Crystal	Symmetry	System	Theory	Remark	Result
MnAs2	P21/c	O on As's site, in the growth that favours it most	ML-r²SCAN with HSE06 band edges	further charges may be stable	defect formation energy E^f for a mid-gap Fermi level 2.05 eV
Ga₂RuLa	P2₁/m	(001)-oriented surface	ML-r²SCAN	-	E_ads(O) from r2SCAN -1.56 eV
amorphous Al72B15Si9Ca4 oxide	-	-	ML-r²SCAN with HSE06's shift	a learned potential made the glass; this method failed a lab check	estimated Tauc gap 6.01 eV
gallium oxide (Ga₂O₃)	Pna2₁	O vacancy (V_O)	ML-r²SCAN with HSE06 band edges	further charges may be stable	(0/−) CTL above the VBM 4.25 eV
europium(II) fluoride (EuF₂)	Pnma	(011)-oriented surface, from the bulk band edges	ML-HSE	-	ionization potential (IP) 3.96 eV
Os₃UTl₂O₁₂	R3̄m	-	ML-HSE	-	estimated electronic band gap 0.15 eV
Th₂HfSe₆	P3̄m1	neutral Se vacancy (V_Se), in the selenium-rich limit	ML-r²SCAN+rVV10	-	defect formation energy 3.92 eV
VHf₇Y₄C₁₀	C2/m	(100)-oriented surface	ML-RPBE	-	OH adsorption energy (RPBE) -2.21 eV
Pmn21 Ag3PSe4(010) on P63/mmc InGaO3(0001)	-	-	ML-r²SCAN+rVV10 with HSE06 band edges	-	barrier height for holes going from Ag₃PSe₄ to InGaO₃ 2.38 eV
lanthanum zirconate (La₂Zr₂O₇)	C2/m	Hf on the Zr site (Hf_Zr)	ML-HSE	further charges may be stable	(0/−) CTL above the VBM 5.70 eV
amorphous Si51As21Ge28	-	-	ML-r²SCAN with HSE06's shift	a learned potential made the glass; this method failed a lab check	estimated Tauc gap 1.02 eV
Fm-3m Ag(111) on F-43m AlP(110)	-	-	ML-r²SCAN+rVV10 with HSE06 band edges	this method failed a lab check	Schottky barrier Φn 0.83 eV